Estimates, from a fitted model

For each compound: ML-estimated in-plane lattice constant [angstroms]; ML-estimated thermal conductivity [W/mK]; ML-estimated modulus of rigidity [GPa]; ML-estimated formation enthalpy [eV/atom]
CoGe$_{3}$ (Pm-3m, No. 221) is 4.956 18 57 -0.06
CoAg2O2F (Fm-3m) is 4.741 1.8 27.0 -0.93
K$_{4}$SrMg$_{3}$F$_{12}$ (R-3m, No. 166) is 5.136 3.0 35.1 -3.64
ScInS$_{3}$ (P6$_{3}$cm, No. 185) is 6.53 2.7 24.8 -1.46
CeGeIn (P-62m, No. 189) is 5.185 1.8 35.7 -0.69
Ba0.8Eu0.2PrFeCuO5.15 (P4/mmm) is 3.858 3.7 66 -2.45
InIr$_{2.97}$Ru$_{0.03}$ (Pm-3m, No. 221) is 4.258 14 91 -0.04
S0.9Te0.1 (R-3) is 11.79 1.3 7.6 -0.02
GdCuPO (P4/nmm, No. 129) is 3.791 2.7 59 -1.95
Sr$_{3}$As$_{6}$N$_{8}$O$_{6}$ (P-3, No. 147) is 7.64 3.7 36.0 -0.97
Al$_{2}$CoTe$_{4}$ (I-42m, No. 121) is 6.68 3.0 19.4 -0.48
O$_{2}$Li$_{18}$Ge$_{17}$ (P31m, No. 157) is 8.80 2.0 32.5 -0.45
Ni$_{5}$Ga$_{5}$B$_{2}$ (F-43m, No. 216) is 7.17 39 68 -0.35
Ag$_{0.9}$Au$_{0.1}$CrSe$_{2}$ (R3m, No. 160) is 4.024 0.47 22.4 -0.52
KCaH3 (Pm-3m) is 4.381 5.5 20.3 -0.49
LiTl$_{2}$BiCl$_{6}$ (Fm-3m, No. 225) is 9.71 0.31 9.4 -1.26
Dy$_{3}$Mn$_{0.06}$Co$_{0.94}$GaS$_{7}$ (P6$_{3}$, No. 173) is 9.74 1.3 33.6 -1.72
KGaNiF$_{6}$ (P4$_{2}$/mnm, No. 136) is 6.49 2.9 30.9 -2.78
Ba2YVO6 (Fm-3m) is 8.76 3.2 71 -3.29
Ba(AgP)$_{2}$ (I4/mmm, No. 139) is 4.396 6.7 31.5 -0.56
Nb$_{3}$Ni$_{0.02}$Rh$_{0.98}$ (Pm-3n, No. 223) is 5.166 21 89 -0.29
Gd3Pt5 (P-62m) is 7.90 12 54 -1.07
Co3PrSi2 (No. 147) is 5.819 13 90 -0.61
Si$_{3}$Sb$_{4}$O$_{12}$ (I-43d, No. 220) is 10.79 3.6 41.8 -2.25
TlHO2 (R-3m) is 4.633 3.6 25.4 -0.85
Ti$_{0.1734}$Zr$_{0.6936}$Fe$_{1.463}$Sb (F-43m, No. 216) is 7.09 4.2 70 -0.45
silicon mononitride (SiN) (P-43n, No. 218) is 4.139 90 86 -1.13
Fe3V2Ge3O12 (Ia-3d) is 11.45 4.0 63 -2.00
ytterbium disilicide (YbSi$_{2}$) (P6$_{3}$/mmc, No. 194) is 3.983 20 51 -0.56
Ho$_{3}$YAs$_{3}$ (I-43d, No. 220) is 8.66 4.1 44.9 -1.46
Sr$_{5}$Gd$_{8}$Zn$_{4}$O$_{21}$ (I4/m, No. 87) is 8.26 1.7 64 -3.22
NaH$_{2}$ (Fm-3m, No. 225) is 4.896 5.3 14.3 -0.21